# Output of a DFT surrogate for real and hypothetical materials (not first-principles results)

Formula; Method; Remark; Work of separation (WoS) [J m-2]
film of CuAl(001) on TiC(100); ML-r2SCAN+rVV10; this method failed a lab check; 2.52